# Output of a DFT surrogate for materials that may not exist

| compound | symmetry | system | functional | specific surface energy [J/m2] |
|---|---|---|---|---|
| Au3Ga2La2(010) surface | Cmcm | - | ML-r2SCAN | 0.97 |
| Cu2NiO8Ta2(001) surface | P-1 | - | ML-r2SCAN+U | 0.94 |
| CoTlV6(210) surface | Pm-3 | - | ML-r2SCAN | 2.20 |
| MnPd3(001) surface | I4/mmm | - | ML-r2SCAN | 1.74 |
| TaAu2 | P6/mmm | (11-20) surface | ML-r2SCAN | 1.86 |
| lanthanum(III) selenide(100) surface | Fddd | - | ML-r2SCAN | 0.42 |
| C16H16(100) surface | P-4n2 | - | ML-r2SCAN+rVV10 | 0.17 |
| CuMg2Zr(101) surface | P4/nmm | - | ML-r2SCAN | 1.34 |